Machine-learning estimates, not calculations

## baddeleyite-type HfO2, defect pair of substitutional P on the Hf site and substitutional Nb on the Hf site
ML-HSE results
remark: shallow levels aren't counted
transition level (4-/2-) above Ev: 5.2 eV

## 4H-SiC [P63mc], Zn on C's site next to interstitial Mn
estimated HSE results
remark: shallow levels aren't counted
double donor level (+/2+) above Ev: 0.68 eV